Estimates for ideal, clean interfaces

ML-predicted r2SCAN+rVV10 predicts that Zr2Se (100) grown on ScB2 (11-20) has an interface separation energy of 2.42 J/m². ML-predicted r2SCAN+rVV10 predicts that P63/m Nb3S4(10-10) on Fm-3m Al(111) has an interface separation energy of 1.58 J/m². ML-predicted r2SCAN+rVV10 gives HoTl (110) grown on PtTe2 (0001) an interface separation energy of 1.33 J/m². ML-predicted r2SCAN+rVV10 gives Ta2GaC (0001) grown on MoSi2 (110) an interface separation energy of 4.95 J/m². ML-predicted r2SCAN+rVV10 gives VB (010) grown on Ni3P (100) an interface separation energy of 4.96 J/m². ML-predicted r2SCAN+rVV10 predicts that Zr (0001) grown on Zr5Si3 (10-10) has an interface separation energy of 3.73 J/m². ML-predicted r2SCAN+rVV10 gives Al (110) grown on hexagonal Co (10-11) an interface separation energy of 3.64 J/m². ML-predicted r2SCAN+rVV10 gives Co2MnGe (110) grown on LaRhO3 (001) (remark: this method failed a lab check: work of separation) an interface separation energy of 3.05 J/m². ML-predicted r2SCAN+rVV10 predicts that Zr2Se (110) grown on Pb3O4 (100) (remark: this method failed a lab check: work of separation) has an interface separation energy of 4.33 J/m². ML-predicted r2SCAN+rVV10 predicts that AuZn (100) grown on Mg (10-10) has an interface separation energy of 2.43 J/m². ML-predicted r2SCAN+rVV10 predicts that Fm-3m Pt(100) on I-42d ZnSiAs2(100) (remark: this method failed a lab check: work of separation) has an interface separation energy of 3.11 J/m². ML-predicted r2SCAN+rVV10 gives Ru(0001) on CoSi2(110) (fluorite structure) (remark: this method has passed no lab check, and failed one on pairs that react) a work of interfacial separation per unit area of 4.59 J/m². ML-predicted r2SCAN+rVV10 predicts that BaS (100) grown on SrTiO3 (100) has an interface separation energy of 0.72 J/m². ML-predicted r2SCAN+rVV10 predicts that Th3N4 (01-15) grown on PbS (111) has an interface separation energy of 0.42 J/m². ML-predicted r2SCAN+rVV10 predicts that Pm-3m TiIr3(111) on Pnma GdScO3(110) (remark: this method failed a lab check: work of separation) has an interface separation energy of 2.05 J/m². ML-predicted r2SCAN+rVV10 gives I4/mmm MoSi2(001) on Fm-3m Na2S(111) (remark: this method failed a lab check: work of separation) an interface separation energy of 0.46 J/m². ML-predicted r2SCAN+rVV10 predicts that Ru5Si3 (010) grown on NbC (100) has an interface separation energy of 2.95 J/m². ML-predicted r2SCAN+rVV10 predicts that CsS (011) grown on KNdS2 (10-14) has an interface separation energy of 0.29 J/m². ML-predicted r2SCAN+rVV10 gives HfSi (001) grown on CuInS2 (101) (remark: this method failed a lab check: work of separation) an interface separation energy of 1.45 J/m². ML-predicted r2SCAN+rVV10 predicts that Ir3Si4 (100) grown on OsP2 (010) (remark: this method failed a lab check: work of separation) has an interface separation energy of 2.55 J/m². ML-predicted r2SCAN+rVV10 predicts that Rh2P (100) grown on NbGa3 (101) has an interface separation energy of 4.32 J/m². ML-predicted r2SCAN+rVV10 predicts that SnO2 (100) grown on KI (100) has an interface separation energy of 0.47 J/m². ML-predicted r2SCAN+rVV10 predicts that Ag2F (10-10) grown on AlSb (110) (remark: this method failed a lab check: work of separation) has an interface separation energy of 1.28 J/m². ML-predicted r2SCAN+rVV10 gives NiCl2 (0001) grown on CsBr (110) an interface separation energy of 0.22 J/m².